Machine-learning estimates, not calculations

Ni(001) on an α-cristobalite-type SiO₂(001) substrate | ML-estimated r2SCAN+rVV10 (remark: this method failed a lab check: a work of adhesion's change between two substrates) | work of separation W_sep 2.14 J/m²
Fm-3m HoS(100) on I41/a SrMoO4(001) | ML-estimated r2SCAN+rVV10 (remark: this method failed a lab check: work of separation) | work of separation W_sep 1.39 J/m²
tetragonal MnGa(001) on top of monoclinic Pt₃Si(101̄) | ML-estimated r2SCAN+rVV10 | work of separation W_sep 3.81 J/m²
P42/mnm IrO2(101) on P63/mmc Ti2InN(0001) | ML-estimated r2SCAN+rVV10 | work of separation W_sep 6.64 J/m²
Pmmn TaNi3(001) on P-6m2 WC(11-20) | ML-estimated r2SCAN+rVV10 | work of separation W_sep 4.71 J/m²
γ-Sr₂GeSe₄(010) on top of cubic PbSe(110) | ML-estimated r2SCAN+rVV10 | work of separation W_sep 0.64 J/m²
orthorhombic AuSn₄(010) on top of cubic ScPt₃(100) | ML-estimated r2SCAN+rVV10 | work of separation W_sep 2.89 J/m²
orthorhombic Fe₃Al₂Si₄(010) on top of antifluorite Mg₂Si(110) | ML-estimated r2SCAN+rVV10 (remark: this method failed a lab check: work of separation) | work of separation W_sep 1.9 J/m²
Ce(001) on SnO2(110) (rutile structure) | ML-estimated r2SCAN+rVV10 (remark: this method failed a lab check: a work of adhesion's change between two substrates) | work of separation W_sep 3.27 J/m²
P212121 As2O5(101) on P-3m1 SrMg2Bi2(0001) | ML-estimated r2SCAN+rVV10 | work of separation W_sep 2.15 J/m²
cubic ZrRu(110) on top of tetragonal Ca₄As₂O(001) | ML-estimated r2SCAN+rVV10 (remark: this method failed a lab check: work of separation) | work of separation W_sep 1.6 J/m²
Rh(001) on a ZnO(112̄0) substrate | ML-estimated r2SCAN+rVV10 (remark: this method failed a lab check: a work of adhesion's change between two substrates) | work of separation W_sep 1.84 J/m²
Be(0001) on a La₂SiO₅(1̄01) substrate | ML-estimated r2SCAN+rVV10 (remark: this method failed a lab check: a work of adhesion's change between two substrates) | work of separation W_sep 0.99 J/m²
orthorhombic BaH₂(011) on top of tetragonal BaAu₂O₄(112) | ML-estimated r2SCAN+rVV10 | work of separation W_sep 3.06 J/m²
Au(001) on WSi2(001) (molybdenum disilicide structure) | ML-estimated r2SCAN+rVV10 (remark: this method has passed no lab check, and failed one on pairs that react) | work of separation W_sep 2.88 J/m²
Ga(010) on a S-terminated Ti₂SC(0001) substrate | ML-estimated r2SCAN+rVV10 (remark: this method has passed no lab check, and failed one on pairs that react) | work of separation W_sep 1.42 J/m²
hexagonal Re(0001) on top of A15 Nb₃Te(111) | ML-estimated r2SCAN+rVV10 | work of separation W_sep 4.18 J/m²
Fm-3m Co2MnSi(110) on Pm-3m SrHg(110) | ML-estimated r2SCAN+rVV10 | work of separation W_sep 2.21 J/m²
cubic LaPt₂(111) on top of orthorhombic BaBr₂(001) | ML-estimated r2SCAN+rVV10 (remark: this method failed a lab check: work of separation) | work of separation W_sep 0.81 J/m²
L12 ThRh₃(100) on top of Cu3Au-type PaIr₃(100) | ML-estimated r2SCAN+rVV10 | work of separation W_sep 5.97 J/m²
I4mm Pb2ZrTiO6(110) [perovskite (100)] on F-43m CuI(110) | ML-estimated r2SCAN+rVV10 | work of separation W_sep 0.34 J/m²
C40 TaGe₂(101̄1) on top of fcc Pt(111) | ML-estimated r2SCAN+rVV10 | work of separation W_sep 4 J/m²
hexagonal NbN(101̄0) on top of fcc Al(110) | ML-estimated r2SCAN+rVV10 | work of separation W_sep 2.37 J/m²
orthorhombic CaAg(001) on top of cubic Laves phase PrPt₂(110) | ML-estimated r2SCAN+rVV10 | work of separation W_sep 2.31 J/m²